HfZr3W8 in P63mc
functional: ML-r²SCAN
cohesive energy E_c including the spin-orbit interaction: 7.10 eV atom⁻¹

orthorhombic Ag2CuSc3Ca3S9 in Pnma, orthorhombic
functional: ML-HSE
estimated band gap with SOC: 2.19 eV

CuZnAl2 in P42/mnm
functional: ML-GGA-PBEsol
Young modulus: 100 GPa

tetragonal La12BiSb3Ru2 in I4/mmm, tetragonal
functional: ML-r2SCAN+rVV10
imaginary part of the interband dielectric function at 3 eV: 13.9

tetragonal ZrSnSb in I4/mmm, tetragonal
functional: ML-r2SCAN+rVV10
ρ × λ (best axis): 14.0 ×10⁻¹⁶ Ω m²

tetragonal In8RuLa2 in P4/mmm, tetragonal
functional: ML-r²SCAN
E_form (SOC): -0.50 eV atom⁻¹

Mg6Zr2Zn6BAs in Pm
functional: ML-r²SCAN
R_min at the reflectivity dip: 57.0 %

tetragonal Ga3AlSr4 in P4/mmm, tetragonal
functional: ML-r²SCAN
imaginary part of the interband dielectric function at 0.5 eV: 30.8

Fm-3m BaS(100) on Pnma MoO3(100)
functional: ML-r2SCAN+rVV10
shortest nearest-neighbour distance across the interface: 2.87 Å

C8I17S3O5 in P21
functional: ML-r2SCAN+rVV10
density-of-states mass of conduction electrons: 5.1 m_e

Zr3IrAl3Si2 in P-62m
functional: ML-r²SCAN
R at λ = 450 nm: 48.9 %

HfSc2Cr3Ru2Rh4 in P4/mmm
functional: ML-r²SCAN
atomic volume: 15.1 Å³ per atom

monoclinic GaAu11Ca in C2/m, monoclinic
functional: ML-r²SCAN
average interband dielectric loss factor ε″ over the 800–2500 nm band: 48.3

orthorhombic AlGa2AuLa in Imm2, orthorhombic
functional: ML-r²SCAN
v_m: 2.69 km/s

orthorhombic CsGeON in Pca21, orthorhombic
functional: ML-r2SCAN shifted to the HSE06 gap
long-wavelength refractive index: 1.88

C18H13F in P-1
functional: ML-r2SCAN + spin-orbit coupling
conduction-band spin splitting Δ_c: 0.0 meV